Rough figures, taken from calculations and perturbed at random

α-quartz SiO2, O vacancy directly beside a vacant O site by approximate HSE06 → energy lowering upon pairing, v_O(-1) + v_O(0) → v_O–v_O(-1) 0.45 eV
β-Si3N4, Al_Si-C_N pair by approximate HSE06 → binding energy of the -1 complex -0.5 eV
wurtzite GaN, nearest-neighbor pair of a V_N vacancy and O on the N site by approximate HSE06 → neutral-state association energy 1.15 eV
α-Al2O3, Sb interstitial, q = -1 by approximate r2SCAN (remark: In r2SCAN a form with the displaced host atom further from the guest, or the host further rearranged, lies up to 0.2 eV below the lowest compact form) → activation energy for migration (in all three dimensions) 0.92 eV
molybdenite (MoS2) (space group P63/mmc), 1NN complex of a vacant Mo site with the Se-on-S substitution by approximate HSE06 → neutral binding energy 0.3 eV
Si (space group Fd-3m), B migration by the vacancy mechanism, diamond-cubic, on Si's site, paired with a vacancy of Si, charge 0, unpaired electrons: 1 by approximate HSE06 → migration barrier (in all three dimensions) 1.9 eV
C-type Y2O3, nearest-neighbor pair of germanium replacing an yttrium atom and fluorine in place of one oxygen atom by approximate HSE06 → 0/-1 ionization level above the VBM 4.64 eV
monoclinic HfO2 (space group P21/c), Y on Hf's site next to interstitial Cu by approximate HSE06 → +1/0 charge-state transition energy above the VBM 2.61 eV
4H-SiC, N_C-Si_C complex by approximate HSE06 → binding energy of the complex formed via N_C(+1) + Si_C(0) + 2 e⁻ → N_C–Si_C(-1) 0.37 eV
BAs (space group F-43m), S migration by the interstitial mechanism, zinc-blende, charge 0 by approximate r2SCAN → energy barrier for diffusion (excluding formation) (in all three dimensions) 0.92 eV
β-Ga2O3, S at a site normally held by O adjacent to the Ga interstitial by approximate HSE06 (remark: S_O–Ga_i(+7) may not be converged; S_O–Ga_i(+5) may not be converged) → +7/+5 level, VBM-referenced 0.84 eV
orthorhombic Si2N2O, Fe_int, q = 0, unpaired electrons: 2 by approximate r2SCAN → kinetic barrier to long-range diffusion (along [0 0 1]) 0.66 eV
hexagonal La2O3, C atom occupying a La site by approximate HSE06 (remark: a lower state of C_La(+2) may be missing; C_La can rearrange into a lower defect; the host may rearrange around C_La(+3)) → energy of the +3/+2 transition above the valence band top 0.01 eV
bromellite (BeO), complex of the F-on-O substitution and the F-on-O substitution at nearest-neighbour separation by approximate HSE06 (remark: F_O–F_O(-3) may not be converged) → -2/-3 level, VBM-referenced 8.71 eV
zinc-blende InP, first-neighbour pair formed by interstitial H and O substituting for P by approximate HSE06 → binding energy of the complex formed via O_P(+1) + H_i(+1) → O_P–H_i(+2) 0.37 eV
zinc-blende AlAs, H interstitial beside a Te_As substitution by approximate HSE06 (remark: Te_As–H_i(+2) is lower with its parts further apart) → +2/0 level, VBM-referenced 0.45 eV
rutile SnO2, nearest-neighbour pair of substitutional F on the O site and N on the O sublattice by approximate HSE06 → binding energy for all-neutral constituents 1.21 eV
GeO2 (space group P3121), Si migration by the interstitial mechanism, α-quartz, charge +4 by approximate r2SCAN (remark: The lowest form's or the saddle's largest moves, in the smaller cell and then in HSE06, add up to over 0.8 Å, so HSE06's value is less sure) → diffusion barrier (along [0 0 1]) 1.72 eV
monoclinic ZrO2 (space group P21/c), C-on-O substitution adjacent to H at an interstitial site by approximate HSE06 (remark: C_O–H_i(+7) may not be converged; C_O(+6) may not be converged) → binding energy (positive if they attract) (C_O(+6) + H_i(+1) → C_O–H_i(+7)) -0.62 eV
C-type Sc2O3, Zr_Sc-H_i pair by approximate HSE06 → (+2/0) level measured from the valence band maximum 2.96 eV
SnO (space group P4/nmm), interstitial palladium diffusion, tetragonal, charge 0 by approximate r2SCAN → migration barrier (within the (0 0 1) plane) 0.68 eV
zinc-blende GaAs (space group F-43m), gallium at an arsenic site by approximate HSE06 → ε(-1/-2) above the valence band maximum 0.84 eV
GaSb (space group F-43m), interstitial Ru carrying total charge 0, zinc-blende, unpaired electrons: 2 by approximate r2SCAN (remark: The search reached its limit of time before it had tried every likely hop, so a lower path is likelier than usual) → long-range migration barrier (in all three dimensions) 0.66 eV
wurtzite ZnO, complex of substitutional Sn on the Zn sublattice and Sn at a Zn site by approximate HSE06 → neutral-state association energy -0.23 eV
Ni (space group Fm-3m), Cu on Ni moving with a neighbouring V_Ni, fcc by approximate r2SCAN → long-range migration barrier (in all three dimensions) 1.14 eV
wurtzite AlN, Be substituting for Al immediately neighbouring Mg substituting for Al by approximate HSE06 → binding energy, neutral complex from neutral partners -0.1 eV
zinc-blende SiGe (space group F-43m), vacancy left by a missing Si atom paired with the As_Si substitutional defect at nearest-neighbour distance, an ordered alloy by approximate HSE06 (remark: As_Si–v_Si(-1) can rearrange into a lower defect) → complex binding energy for total charge -1 0.59 eV
bulk hexagonal BN, vacant nitrogen site beside oxygen substituting for nitrogen by approximate HSE06 (remark: O_N–v_N(+1) has rearranged away from the named sites; O_N–v_N can rearrange into a lower defect) → +2/+1 thermodynamic level below the CBM 3.43 eV
HfZrO4 (space group Pc), C on O's site next to Ta on Hf's site, an ordered alloy by approximate HSE06 → location of ε(+3/-1) above the valence band edge 2.49 eV
ZnS (space group F-43m), Cd_Zn + V_Zn complex with charge -2, zinc-blende by approximate HSE06 → diffusion barrier (in all three dimensions) 1.38 eV
rutile TiO2 (space group P42/mnm), F atom occupying an O site next to F on the O site by approximate HSE06 (remark: sensitive to the host's soft mode) → binding energy (positive if they attract) (between neutral defects) 0.01 eV
diamond, Be on C's site next to Ge on C's site by approximate HSE06 (remark: at or just beyond a band edge in HSE06) → +1/0 thermodynamic level (from VBM) -0.04 eV